Surrogate-model predictions

According to ML-predicted HSE06, the As_Ga-H_i pair in monoclinic Ga2O3 has a binding energy (positive if they attract) (Fermi level at mid-gap) of -0.62 eV.

At the ML-predicted HSE06 level, an oxygen interstitial beside interstitial sodium in α-quartz SiO2 shows a binding energy (positive if they attract) (Na_i(+1) + O_i(0) → Na_i–O_i(+1)) of 0.22 eV.

At the estimated HSE06 level, Re on the Ga site next to a Si atom occupying a Ga site in zinc-blende GaP shows a binding energy for E_F pinned at the valence band's top of -0.67 eV.

According to surrogate HSE06, Te on As's site next to interstitial Mn in zinc-blende GaAs (F-43m) has a complex binding energy, Te_As(+1) + Mn_i(0) + e⁻ → Te_As–Mn_i(0) of 0.08 eV.

According to ML-HSE06, the nearest-neighbour configuration of the Cu_i defect and O substituting for Hf in monoclinic HfO2 has a binding energy with pair and constituents neutral of 3.79 eV.

According to ML-estimated HSE06, Sb on In's site next to interstitial Cl in zinc-blende InP (F-43m) has a binding energy (positive if they attract) (Fermi level at mid-gap) of 0.53 eV.

At the ML-estimated HSE06 level, a nearest-neighbor pair of a vacancy on the F site and P at a F site in CaF2 (Fm-3m) shows a binding energy evaluated at mid-gap of 1.21 eV.

According to ML-predicted HSE06, In replacing a La atom next to substitutional Na on the La sublattice in hexagonal La2O3 (P-3m1) has a binding energy (positive if they attract) (In_La(0) + Na_La(0) → In_La–Na_La(0)) of 0.49 eV.

At the ML-predicted HSE06 level, Ba substituting for Ga next to an O_i interstitial in wurtzite GaN shows a complex binding energy with E_F at the conduction band's bottom of -0.11 eV.

According to ML-HSE06, S on O's site next to Ta on Al's site in theta-Al2O3 has a neutral-state association energy of 0.52 eV.

At the ML-estimated HSE06 level, the nearest-neighbour configuration of In substituting for Zr and a single Lu atom replacing Zr in monoclinic ZrO2 shows an energy released by the reaction In_Zr(0) + Lu_Zr(0) → In_Zr–Lu_Zr(0) of 1.11 eV.

At the surrogate HSE06 level, substitutional Sc on the B site and Hf occupying one B site on neighbouring sites in bulk hexagonal BN shows a pair binding energy at total charge -1 of 1.13 eV.

According to ML-predicted HSE06, substitutional magnesium on the silicon sublattice paired with yttrium on the silicon site in β-Si3N4 (P63/m) has a pair binding energy for a Fermi level at the valence band's top of 1.4 eV.

At the ML-HSE06 level, the Y-on-Si substitution as a nearest neighbour of K at an interstitial site in ZrSiO4 (I41/amd) shows a binding energy (positive if they attract) (between neutral defects) of 5.91 eV.

At the surrogate HSE06 level, a nearest-neighbor pair of a Sr_In substitution and a Hf_In substitution in In0.5Ga0.5As, with In and Ga in alternate (001) planes (the real alloy is mostly random) shows a fixed-charge binding energy for Hf_In(+1) + Sr_In(-1) → Hf_In–Sr_In(0) of 0.3 eV.

At the ML-predicted HSE06 level, a complex of a Ba_Hf substitution and scandium at a hafnium site in HfZrO4 (Pc) (an ordered alloy) shows a binding energy of the -1 complex of 0.51 eV.

At the ML-estimated HSE06 level, the Cl_C substitutional defect and the Sc-on-Si substitution side by side in 4H-SiC shows a complex binding energy, Cl_C(-1) + Sc_Si(-1) → Cl_C–Sc_Si(-2) of 0.78 eV.

At the ML-predicted HSE06 level, C in place of one Te atom paired with Cu at a Cd site in zinc-blende CdTe (F-43m) shows a neutral-state association energy of 0.14 eV.

At the estimated HSE06 level, a complex of Al replacing a Si atom and Au replacing a Si atom in silicon shows a defect-pair binding energy for Al_Si(-1) + Au_Si(+1) → Al_Si–Au_Si(0) of 1.14 eV.

At the ML-predicted HSE06 level, B occupying one Ge site next to interstitial H in quartz-type GeO2 shows a binding energy (positive if they attract) (between neutral defects) of 5.25 eV.

According to ML-predicted HSE06, a complex of Ca at a Sc site and substitutional Ga on the Sc sublattice in bixbyite Sc2O3 has a binding energy (positive if they attract) (Ca_Sc(+1) + Ga_Sc(0) → Ca_Sc–Ga_Sc(+1)) of 0.66 eV.

At the estimated HSE06 level, a nearest-neighbor pair of a fluorine interstitial and a carbon vacancy in diamond (C) shows a Fermi-level-dependent binding energy at the conduction band's bottom of 2.73 eV.

At the estimated HSE06 level, a Li atom at an interstitial site beside Ti in place of one In atom in bixbyite In2O3 shows a binding energy evaluated at mid-gap of -0.24 eV.

According to ML-predicted HSE06, Na on Al's site next to S on N's site in wurtzite AlN has a reaction energy gain for Na_Al(0) + S_N(+1) → Na_Al–S_N(+1) of 0.79 eV.

At the surrogate HSE06 level, the S-on-O substitution immediately neighbouring Y on the Be sublattice in wurtzite BeO shows a pair binding energy for a Fermi level at the valence band's top of -0.39 eV.

According to estimated HSE06, Na in place of one Zn atom next to a W_In substitution in crystalline InGaZnO4, with Ga and Zn ordered in rows has a complex binding energy with E_F at mid-gap of 1.07 eV.

According to surrogate HSE06, the C_As-Ge_B pair in zinc-blende BAs has a binding energy associated with C_As(-1) + Ge_B(+1) → C_As–Ge_B(0) of 1 eV.

At the surrogate HSE06 level, Be at a site normally held by Zn immediately neighbouring the Cl-on-S substitution in zinc-blende ZnS shows a binding energy associated with Be_Zn(0) + Cl_S(+1) → Be_Zn–Cl_S(+1) of 0.2 eV.

According to ML-estimated HSE06, the nearest-neighbour pair of one Li atom in place of a host Sn atom and the N-on-O substitution in litharge-type SnO has a neutral binding energy of 0.41 eV.

At the ML-estimated HSE06 level, a complex of gallium replacing a germanium atom and a tellurium atom occupying a germanium site in diamond-cubic Ge (Fd-3m) shows a binding energy (positive if they attract) (Fermi level at the conduction band's bottom) of 0.83 eV.